Properties predicted by machine learning (not simulated directly).

According to ML-DFT-r2SCAN, MoNi13Zn2 in I4/mmm has an estimated band gap of 0.00 eV.